Task: estimate the ML-r2SCAN with HSE06 band edges result for the 4H-SiC (000-1)/Hf₂Ga₃ interface (remark: this method failed a lab check).
Answer: n-type barrier height 1.3 eV

Task: estimate the ML-r2SCAN with HSE06 band edges result for TiCu2Al on SiGe(110) (remark: this method failed a lab check).
Answer: n-type barrier height 0.5 eV

Task: estimate the ML-r2SCAN with HSE06 band edges result for the β-Ga₂O₃ (001)/Hf₅Ga₃ interface (remark: this method failed a lab check).
Answer: n-type barrier height -0.1 eV

Q: What does ML-r2SCAN with HSE06 band edges give for TaCr2 on AlN(000-1) (remark: this method failed a lab check)?
A: The n-type barrier height is 2.0 eV.

Q: What does ML-r2SCAN with HSE06 band edges give for the Si (111)/V₂Ga₅ interface, with segregated Ge (remark: this method failed a lab check)?
A: The n-type barrier height is 0.6 eV.

Task: estimate the ML-r2SCAN with HSE06 band edges result for the CdSe (000-1)/Hf₅Ga₃ interface (remark: this method failed a lab check).
Answer: n-type barrier height 0.0 eV

Task: estimate the ML-r2SCAN with HSE06 band edges result for the c-BN (001)/VIr interface (remark: this method failed a lab check).
Answer: n-type barrier height 3.4 eV

Task: estimate the ML-r2SCAN with HSE06 band edges result for the CdS (0001)/ZrCr₂ interface (remark: this method failed a lab check).
Answer: n-type barrier height -0.3 eV

Task: estimate the ML-r2SCAN with HSE06 band edges result for the ZnTe (001)/NbNi₃ interface (remark: this method failed a lab check).
Answer: n-type barrier height 1.4 eV

Task: estimate the ML-r2SCAN with HSE06 band edges result for CaPb3 on CdZnTe2(001) (remark: this method failed a lab check).
Answer: n-type barrier height 0.2 eV

Task: estimate the ML-r2SCAN with HSE06 band edges result for the N-terminated diamond (001)/Ti₂N interface (remark: this method failed a lab check).
Answer: n-type barrier height 3.5 eV

Task: estimate the ML-r2SCAN with HSE06 band edges result for the AlGaN₂ (000-1)/ZrZn₂ interface (remark: this method failed a lab check).
Answer: n-type barrier height 1.8 eV

Task: estimate the ML-r2SCAN with HSE06 band edges result for RhGe on Ge(111) (remark: this method failed a lab check).
Answer: n-type barrier height 0.7 eV

Q: What does ML-r2SCAN with HSE06 band edges give for Ti5Sn3 on β-Ga2O3(-201) (remark: this method failed a lab check)?
A: The n-type barrier height is -0.2 eV.

Task: estimate the ML-r2SCAN with HSE06 band edges result for the 6H-SiC (000-1)/V₃Si interface (remark: this method failed a lab check).
Answer: n-type barrier height 1.0 eV

Task: estimate the ML-r2SCAN with HSE06 band edges result for the AlN (10-10)/InP₃ interface (remark: this method failed a lab check).
Answer: n-type barrier height 2.3 eV

Q: What does ML-r2SCAN with HSE06 band edges give for the AlN (0001)/VNi₂ interface (remark: this method failed a lab check)?
A: The n-type barrier height is 2.9 eV.

Task: estimate the ML-r2SCAN with HSE06 band edges result for Pd on Ge(110) (remark: this method failed a lab check).
Answer: n-type barrier height 0.7 eV

Q: What does ML-r2SCAN with HSE06 band edges give for the GaN (10-10)/SrGe interface (remark: this method failed a lab check)?
A: The n-type barrier height is 0.9 eV.

Task: estimate the ML-r2SCAN with HSE06 band edges result for the ZnSe (110)/V₃Ge interface (remark: this method failed a lab check).
Answer: n-type barrier height 0.8 eV

Q: What does ML-r2SCAN with HSE06 band edges give for the 6H-SiC (000-1)/RuAl interface (remark: this method failed a lab check)?
A: The n-type barrier height is 1.9 eV.

Q: What does ML-r2SCAN with HSE06 band edges give for the In₂AsP (001)/Au₃Cu interface (remark: this method failed a lab check)?
A: The n-type barrier height is 0.1 eV.

Task: estimate the ML-r2SCAN with HSE06 band edges result for the AlGaAs₂ (001)/WSi₂ interface (remark: this method failed a lab check).
Answer: n-type barrier height 1.0 eV

Q: What does ML-r2SCAN with HSE06 band edges give for the Ge (001)/Mo₅Si₃ interface (remark: this method failed a lab check)?
A: The n-type barrier height is 0.6 eV.